Properties predicted by machine learning for possibly hypothetical materials:

* triclinic Ag6H6Np6S7Te3Tl2 in P-1, No. 2: ML-r²SCAN+rVV10, without spin-orbit coupling, over all directions mean electron mass 1.91 electron masses
* monoclinic sodium iron sulfide Na2FeS3 in P2_1, No. 4: ML-DFT-r2SCAN mean electron mass 4.4 electron masses
* rhombohedral BaO24P6Si4 in R-3, No. 148: ML-r²SCAN+U mean electron mass 0.53 electron masses
* tetragonal rubidium thallium selenide RbTlSe2 in I4/mcm, No. 140: ML-r²SCAN+rVV10 mean electron mass 0.34 electron masses